Estimates, from a fitted model

Keep in mind that the ML-estimated band gap of CsO5SbTi is 3.07 electron volts.
Keep in mind that the ML-estimated band gap of GaAs0.3Sb0.7 (#216) is 0.69 electron volts.
Keep in mind that the ML-estimated band gap of Cs2Sn3Te8Zn (#19) is 0.87 electron volts.
Keep in mind that the ML-estimated band gap of AlNO4Sn is 3.91 electron volts.